Estimates for ideal, clean interfaces

compound & method & remark & work of separation per unit area [J/m2] \\
\hline
ThTe(110) (Pm$\bar{3}$m) grown on CaO(100) (Fm$\bar{3}$m) & ML-r²SCAN+rVV10 & this method failed a lab check: work of separation & 0.69 \\
TiTe$_2$(0001) (P$\bar{3}$m1) grown on Sc$_5$Si$_3$(0001) (P6$_3$/mcm) & ML-r²SCAN+rVV10 & - & 1.79 \\
Bi$_4$Ge$_3$O$_{12}$(100) (I$\bar{4}$3d) grown on Cs$_2$TeBr$_6$(100) (Fm$\bar{3}$m) & ML-r²SCAN+rVV10 & - & 0.24 \\
Ni$_2$Si(100) (Pnma) grown on BaO$_2$(110) (I4/mmm) & ML-r²SCAN+rVV10 & this method failed a lab check: work of separation & 1.23 \\
MoSi$_2$(001) (I4/mmm) grown on ZnTe(110) (F$\bar{4}$3m) & ML-r²SCAN+rVV10 & this method failed a lab check: work of separation & 0.91 \\
LaRh$_2$(100) (Fd$\bar{3}$m) grown on Cu$_3$Au(110) (Pm$\bar{3}$m) & ML-r²SCAN+rVV10 & - & 2.99 \\
Pbam Ca2SnO4(010) on Fm-3m NaCl(110) & ML-r²SCAN+rVV10 & - & 0.74 \\
Pb$_2$OClF(111) (Cmme) grown on Pr$_2$O$_2$Te(101) (I4/mmm) & ML-r²SCAN+rVV10 & - & 1.12 \\
VH$_2$(111) (Fm$\bar{3}$m) grown on SrO(100) (Fm$\bar{3}$m) & ML-r²SCAN+rVV10 & this method failed a lab check: work of separation & 0.67 \\
Zr(10$\bar{1}$1) (P6$_3$/mmc) grown on Cr$_2$AlC(10$\bar{1}$0) (P6$_3$/mmc) & ML-r²SCAN+rVV10 & - & 3.36 \\
F-43m InP(110) on R-3m RbLuSe2(10-14) & ML-r²SCAN+rVV10 & - & 0.61 \\
Pm-3m ErMg(111) on I41md NbAs(001) & ML-r²SCAN+rVV10 & - & 3.37 \\
Fm-3m Rh(111) on P6/mmm SrPd5(11-21) & ML-r²SCAN+rVV10 & - & 3.38 \\
Ti$_2$GaN(0001) (P6$_3$/mmc) grown on Ga$_2$O$_3$(01$\bar{1}$2) (R$\bar{3}$c) & ML-r²SCAN+rVV10 & this method failed a lab check: work of separation & 4.22 \\
C2/m Ni3Sn4(20-1) on Fm-3m Al(100) & ML-r²SCAN+rVV10 & - & 2.18 \\
LaSn$_3$(111) (Pm$\bar{3}$m) grown on Mo$_2$GaC(0001) (P6$_3$/mmc) & ML-r²SCAN+rVV10 & - & 3.35 \\